Estimated by a model fitted to DFT

formula, method, remark, work of separation [J/m²]
Ti2C(110)/Cu2ZnSiTe4(110), surrogate r2SCAN+rVV10, this method failed a lab check: work of separation, 3.4